Estimated by a model fitted to DFT

Within ML-r2SCAN, Na migration by the vacancy mechanism in SiC [F-43m] (3C, on Si's site, paired with a vacancy of Si, charge +1) is found to have a migration barrier of 5.54 eV.

A Cl–Sn defect pair (Cl_i–Sn_Ga) in monoclinic Ga2O3 was studied in ML-HSE06, where its E_b (> 0 is attractive) for (Sn_Ga–Cl_i)[+1] from Sn_Ga[+1] + Cl_i[0] equals -0.04 eV.